ML estimates (not simulated directly).

CoSi2(110)/ML WSSe (S side down) junction
functional: ML-r²SCAN+rVV10
rigid work of separation: 0.57 J m-2

NbC(100)/ML MoSe2 junction
functional: ML-r²SCAN+rVV10
rigid work of separation: 0.67 J m-2

ZrN(100)/ML MoTe2 junction
functional: ML-r²SCAN+rVV10
rigid work of separation: 1.23 J m-2

As(0001)/ML InSe junction
functional: ML-r²SCAN+rVV10
rigid work of separation: 0.23 J m-2

Al(100)/ML SnO junction
functional: ML-r²SCAN+rVV10
rigid work of separation: 0.51 J m-2

Os(0001)/ML SnS2 junction
functional: ML-r²SCAN+rVV10
rigid work of separation: 5.95 J m-2

monolayer WS2 on Ta(110)
functional: ML-r²SCAN+rVV10
rigid work of separation: 1.81 J m-2

Zn(0001)/ML TiS3 junction
functional: ML-r²SCAN+rVV10
rigid work of separation: 0.50 J m-2

Nb(110)/ML MoSi2N4 junction
functional: ML-r²SCAN+rVV10
rigid work of separation: 0.49 J m-2

monolayer MoSe2 on Ca2N
functional: ML-r²SCAN+rVV10
rigid work of separation: 1.55 J m-2

TaN(100)/ML PbI2 junction
functional: ML-r²SCAN+rVV10
rigid work of separation: 1.66 J m-2

VSe2/ML MoTe2 junction
functional: ML-r²SCAN+rVV10
rigid work of separation: 0.34 J m-2

monolayer WSi2N4 on NbC(100)
functional: ML-r²SCAN+rVV10
rigid work of separation: 0.43 J m-2

Ga(010)/ML MoSSe (Se side down) junction
functional: ML-r²SCAN+rVV10
rigid work of separation: 0.38 J m-2

Nb2CS2/ML HfSe2 junction
functional: ML-r²SCAN+rVV10
rigid work of separation: 0.28 J m-2

Pd(111)/ML PtSe2 junction
functional: ML-r²SCAN+rVV10
rigid work of separation: 1.69 J m-2

Ru(0001)/ML arsenene junction
functional: ML-r²SCAN+rVV10
rigid work of separation: 2.04 J m-2

TiSe2/ML WSe2 junction
functional: ML-r²SCAN+rVV10
rigid work of separation: 0.29 J m-2

In(001)/ML GaTe junction
functional: ML-r²SCAN+rVV10
rigid work of separation: 0.31 J m-2

monolayer phosphorene on NbS2
functional: ML-r²SCAN+rVV10
rigid work of separation: 0.36 J m-2

Mg(10-10)/ML HfS2 junction
functional: ML-r²SCAN+rVV10
rigid work of separation: 0.83 J m-2

W(111)/ML MoS2 junction
functional: ML-r²SCAN+rVV10
rigid work of separation: 2.20 J m-2

ZrSiS/ML PtS2 junction
functional: ML-r²SCAN+rVV10
rigid work of separation: 0.28 J m-2

monolayer Bi2Se3 on 1T-TaS2
functional: ML-r²SCAN+rVV10
rigid work of separation: 0.27 J m-2